Formula & Method & Remark & Result \\
\hline
CaTiO3/SrSn0.75Ti0.25O3 on Ba0.5Pb0.5SnO3(001) & an ML model of a dielectric-dependent hybrid with spin–orbit coupling & this method failed a lab check & hole barrier from the first layer into the second 0.60 eV \\
BaO$_{2}$H$_{2}$(10$\bar{1}$) covered by LuPd(100) & ML-r²SCAN+rVV10 with HSE06 band edges & this method failed a lab check & electron barrier 1.39 eV \\